formula & method & remark & φBn [eV] \\
\hline
hexagonal Zr(10-10)/monoclinic YNbO4(010) stack & ML-r²SCAN+rVV10 with HSE06 band edges & this method failed a lab check & 0.67 \\
P63/mmc Mg(0001) on I4/mmm Sr2ZnN2(001) & ML-r²SCAN+rVV10 with HSE06 band edges & this method failed a lab check & 0.70 \\
P63/mmc Cr2AlC(0001) on I-42d AgAlSe2(103) & ML-r²SCAN+rVV10 with HSE06 band edges & this method failed a lab check & 0.86 \\
Pm-3m Ti3AlN(100) on Fm-3m NaF(100) & ML-r²SCAN+rVV10 with HSE06 band edges & this method failed a lab check & 1.72 \\